# Neural-network predictions for materials that may not exist (not simulated directly)

| Compound | Space group | Method | mh [m_e] |
|---|---|---|---|
| Cd₂SnSiAs₄ | I4̄ | ML-r2SCAN+rVV10 | 0.37 |
| KTlMg2F6 | P4/mmm | ML-r2SCAN meta-GGA | 1.61 |
| C₄H₂₀TlN₄O₁₈V₆ | P1̄ | ML-r2SCAN+U+rVV10 | 13.8 |
| In₂Ga₂MoWO₁₂ | P4̄m2 | ML-r2SCAN meta-GGA | 2.66 |